These calculated values have been blurred a little, so none is exact

Task: estimate the approximate HSE06 result for substitutional Ga on the Si sublattice paired with a F interstitial in 4H-SiC in P63mc.
Answer: equilibrium binding energy at mid-gap -0.26 eV

Q: What does approximate HSE06 give for the N_O-Y_Hf complex in ferroelectric orthorhombic HfO2?
A: The binding energy, neutral complex from neutral partners is 1.29 eV.